Rough figures, taken from calculations and perturbed at random

Within approximate HSE06, Au_{Si}-Li_{i} in c-Si is found to have a donor level (1+/0) above E_v of 0.48 eV.
C_{O}-S_{O} in monoclinic HfO2 was studied in approximate HSE06 (remark: a level of C_O–S_O may be missing), where its binding energy of the complex (Fermi level in the middle of the gap, energy cost of separating the pair) equals 2.2 eV.
Within approximate HSE06, B on Si's site next to a vacancy of O in alpha-quartz SiO2 [P3221] is found to have a binding energy of the complex (Fermi level at the conduction band minimum, energy cost of separating the pair) of -0.6 eV.
Within approximate r2SCAN, Ca migration by the interstitial mechanism in SiC [F-43m] (3C, charge +2) is found to have a migration barrier for 3D percolation of 1.98 eV.
F_{O}-Li_{Zn} in zincite (ZnO) was studied in approximate HSE06 (remark: Li_Zn probably holds its hole too weakly here), where its binding energy of the complex (F_{O}^1+ + Li_{Zn}^1- ⇌ (F_{O}-Li_{Zn})^0, energy cost of separating the pair) equals 1.08 eV.
Zr on Ga's site next to a vacancy of Ga in β-Ga2O3 [C2/m] was studied in approximate HSE06 (remark: Zr_Ga–v_Ga(+2) can rearrange into a lower defect; the host may rearrange around Zr_Ga–v_Ga(+2); Zr_Ga–v_Ga can rearrange into a lower defect; v_Ga(+2) can rearrange into a lower defect; the host may rearrange around v_Ga(+2); v_Ga can rearrange into a lower defect), where its binding energy of the complex (Fermi level at the host's own trapped hole's level, energy cost of separating the pair) equals -0.72 eV.
N_{As}-Te_{As} in cubic GaAs was studied in approximate HSE06 (remark: the host may rearrange around N_As–Te_As(-1); at or just beyond a band edge in HSE06), where its transition level (1+/1-) above E_v equals 1.56 eV.
H_{i} migration in zincblende GaP (singly negative) was studied in approximate r2SCAN, where its migration barrier for 3D percolation equals 0.96 eV.
As_{N}-C_{N} in wurtzite GaN [#186] was studied in approximate HSE06, where its binding energy of the complex (As_{N}^0 + C_{N}^1- ⇌ (As_{N}-C_{N})^1-, energy cost of separating the pair) equals -0.19 eV.
Zn on Al's site next to Zn on Al's site in alpha-Al2O3 [R-3c] was studied in approximate HSE06, where its donor level (1+/0) above E_v equals 0.47 eV.
Within approximate HSE06, Ni_{i} migration in wurtzite BeO (doubly positive, unpaired electrons: 2) is found to have a migration energy barrier E_m parallel to the (0 0 1) plane of 0.78 eV.
Within approximate r2SCAN, Si migration by the interstitial mechanism in AlAs [F-43m] (zinc-blende, charge +2) (remark: At the highest saddle the closed shell isn't the lowest electronic state) is found to have a migration barrier for 3D percolation of 1.43 eV.